These calculated values have been blurred a little, so none is exact.

The approximate r²SCAN+rVV10 with HSE06 band edges number for the ΔE_c (top layer relative to the bottom layer) of 1L-SrFI/1L-SiH is about 0.26 eV.
Our approximate r²SCAN+rVV10 with HSE06 band edges estimate of the ΔE_c (top layer relative to the bottom layer) for 1L-ZrS3/1L-GaSe is -1.25 eV.
As for 1L-PtSTe/1L-HfSeS, the ΔE_c (top layer relative to the bottom layer) with approximate r²SCAN+rVV10 with HSE06 band edges comes out at about 1.30 eV.
With the approximate r²SCAN+rVV10 with HSE06 band edges functional, the ΔE_c (top layer relative to the bottom layer) for 1L-MoTe2/1L-SnSe works out to -0.6 eV.
In this work, the ΔE_c (top layer relative to the bottom layer) for Mo0.75W0.25S2 on PtSeTe at the approximate r²SCAN+rVV10 with HSE06 band edges level is about 0.1 eV.
Property: ΔE_c (top layer relative to the bottom layer); system: HfSeS on MoTeSe; approximate r²SCAN+rVV10 with HSE06 band edges value: about -0.6 eV.
Method: approximate r²SCAN+rVV10 with HSE06 band edges; property: ΔE_c (top layer relative to the bottom layer); structure: 1L-PdS2/1L-MoSeTe; value: -0.73 eV.
The approximate r²SCAN+rVV10 with HSE06 band edges functional places the ΔE_c (top layer relative to the bottom layer) for 1L-WSTe/1L-MoTeS (remark: unreliable, as it has next to no gap) at 1.55 eV.
